Estimates, from a fitted model

ML-estimated band gap E_g [electron-volts]
Cs<sub>2</sub>NaTb<sub>0.36</sub>Sc<sub>0.64</sub>I<sub>6</sub> 3.14
K<sub>2</sub>Sb<sub>3</sub>Tl<sub>3</sub>S<sub>7</sub> 1.88
K2NiC2O6 4.04
ordered GaSn<sub>0.5</sub>Ge<sub>0.5</sub>Se<sub>3</sub> 1.74
trigonal CuBi(AsSe<sub>3</sub>)<sub>2</sub> (space group #163) 0.90
Cu<sub>0.97</sub>Ni<sub>0.03</sub>GePS 1.48
CsSnCl1.9Br1.1 2.34
orthorhombic Nb<sub>1.23</sub>Ta<sub>0.77</sub>O<sub>5</sub> (space group #55) 3.61
KCu2BiS4 1.22
Yb0.34Lu0.66VO4 3.62
Li<sub>1.88</sub>Mg<sub>0.12</sub>O<sub>2</sub> 3.42
orthorhombic NaGeAsS<sub>4</sub> (space group #58) 2.44
BaSb<sub>2</sub>As<sub>2</sub>O<sub>11</sub> 3.57
RbCd<sub>2</sub>SnSb<sub>2</sub>P 0.62
KCo(MoO<sub>4</sub>)<sub>2</sub> 2.15
Co<sub>1.1</sub>Al<sub>1.9</sub>O<sub>4</sub> 3.73
LaMg<sub>0.5</sub>Zn<sub>0.5</sub>PO 1.93
Ge<sub>0.6</sub>Sn<sub>0.4</sub>O<sub>2</sub> 4.05
CuGa<sub>0.19</sub>Al<sub>0.81</sub>O<sub>2</sub> 3.22
FeMnO2.9S0.1 1.77
Ca<sub>1.7</sub>Sr<sub>0.3</sub>Sb<sub>2</sub>O<sub>7</sub> 4.47
RbSn<sub>0.93</sub>Ge<sub>0.07</sub>Br<sub>3</sub> 1.88
Mg<sub>2</sub>GaPN<sub>4</sub> 4.54
Mn<sub>0.99</sub>Ba<sub>0.01</sub>Cr<sub>2</sub>O<sub>4</sub> 2.72